Estimated by a model fitted to DFT

1. orthorhombic ZrPtGe(100) on top of CsCl-type TbMg(111): estimated r²SCAN+rVV10 work of separation 2.8 J/m²
2. P4/mmm NbRu(111) on I4/mmm ZrAl3(101): estimated r²SCAN+rVV10 work of separation 4.41 J/m²
3. orthorhombic perovskite SrNbO$_3$(010) on top of TiO$_2$(100) [P4$_2$/mnm]: estimated r²SCAN+rVV10 (remark: this method failed a lab check: work of separation) work of separation 1.6 J/m²
4. cubic LaCd(110) on top of face-centered cubic Pt(111): estimated r²SCAN+rVV10 work of separation 4.03 J/m²
5. cubic LaRu$_2$(100) on top of tetragonal Ta$_2$Se(001): estimated r²SCAN+rVV10 work of separation 1.44 J/m²
6. AlB2-type ThNi$_2$(10$\bar{1}$1) on top of orthorhombic PdSi(101): estimated r²SCAN+rVV10 work of separation 2.81 J/m²
7. orthorhombic BaPd(010) on top of cubic PbTe(100): estimated r²SCAN+rVV10 (remark: this method failed a lab check: work of separation) work of separation 0.92 J/m²
8. P6222 TaGe2(10-10) on Amm2 BaTiO3(010): estimated r²SCAN+rVV10 (remark: this method failed a lab check: work of separation) work of separation 1.84 J/m²
9. tetragonal Sn(101) on top of β-TeO$_3$(10$\bar{1}$1): estimated r²SCAN+rVV10 (remark: this method failed a lab check: work of separation) work of separation 2.86 J/m²
10. bct Pa(101) on top of trigonal AgScSe$_2$(10$\bar{1}$2): estimated r²SCAN+rVV10 (remark: this method failed a lab check: work of separation) work of separation 2.21 J/m²
11. Fm-3m ZrO2(111) on Pm-3m Na3OCl(100): estimated r²SCAN+rVV10 work of separation 1.55 J/m²
12. ferroelectric orthorhombic HfO$_2$(100) on top of trigonal CaSb$_2$O$_6$(10$\bar{1}$2): estimated r²SCAN+rVV10 work of separation 2.38 J/m²
13. hexagonal SrPd$_5$(11$\bar{2}$1) on top of β-ThCl$_4$(101): estimated r²SCAN+rVV10 (remark: this method failed a lab check: work of separation) work of separation 0.74 J/m²
14. cubic V$_3$Sb(110) on top of bct In(101): estimated r²SCAN+rVV10 work of separation 3.33 J/m²
15. La(001) on NbSi2(0001) (C40 structure): estimated r²SCAN+rVV10 (remark: this method has passed no lab check, and failed one on pairs that react) work of separation 2.65 J/m²
16. P-62m Yb3Si5(10-11) on Fm-3m SrCl2(110): estimated r²SCAN+rVV10 (remark: this method failed a lab check: work of separation) work of separation 0.75 J/m²
17. Pm-3m ErMg(110) on Pca21 HfO2(110): estimated r²SCAN+rVV10 (remark: this method failed a lab check: work of separation) work of separation 2.7 J/m²
18. hexagonal NiSb(10$\bar{1}$1) on top of hcp Er(10$\bar{1}$0): estimated r²SCAN+rVV10 work of separation 3.41 J/m²
19. hexagonal Ru(0001) on top of trigonal CaSb$_2$O$_6$(10$\bar{1}$1): estimated r²SCAN+rVV10 (remark: this method failed a lab check: work of separation) work of separation 1.74 J/m²
20. Ir(001) on Co-ended CoSi(111) (FeSi structure): estimated r²SCAN+rVV10 (remark: this method has passed no lab check, and failed one on pairs that react) work of separation 4.79 J/m²
21. Li(110) on W2C(101) (ζ-Fe2N structure): estimated r²SCAN+rVV10 (remark: this method has passed no lab check, and failed one on pairs that react) work of separation 2.58 J/m²
22. tetragonal TiGa$_3$(001) on top of cubic CdSe(100): estimated r²SCAN+rVV10 (remark: this method failed a lab check: work of separation) work of separation 1.65 J/m²
23. orthorhombic CsPbBr$_3$(010) on top of tetragonal PbTiO$_3$(100): estimated r²SCAN+rVV10 work of separation 0.91 J/m²
24. tetragonal Mo$_3$B$_2$(201) on top of cubic CoSi(100): estimated r²SCAN+rVV10 work of separation 3.8 J/m²
25. CuAu-I-type MnPt(001) on top of tetragonal PbTiO$_3$(100): estimated r²SCAN+rVV10 (remark: this method failed a lab check: work of separation) work of separation 2.29 J/m²
26. fcc Cu(100) on top of rhombohedral Sr$_2$NBr(0001): estimated r²SCAN+rVV10 (remark: this method failed a lab check: work of separation) work of separation 0.44 J/m²
27. P6/mmm YSi2(10-11) on C2/c Nb2O5(100): estimated r²SCAN+rVV10 (remark: this method failed a lab check: work of separation) work of separation 0.98 J/m²
28. orthorhombic YGe$_3$(001) on top of cubic Co$_2$MnGa(100): estimated r²SCAN+rVV10 work of separation 3.33 J/m²
29. trigonal TiSe$_2$(0001) on top of hexagonal GaN(0001)A: estimated r²SCAN+rVV10 (remark: this method failed a lab check: work of separation) work of separation 1.38 J/m²
30. L12 NbRh$_3$(111) on top of zinc-blende AgI(110): estimated r²SCAN+rVV10 (remark: this method failed a lab check: work of separation) work of separation 1.31 J/m²
31. tetragonal Pd$_4$Se(100) on top of hexagonal Co(0001): estimated r²SCAN+rVV10 work of separation 3.4 J/m²
32. α-Co$_2$Si(101) on top of orthorhombic PtGe$_2$(110): estimated r²SCAN+rVV10 work of separation 3.09 J/m²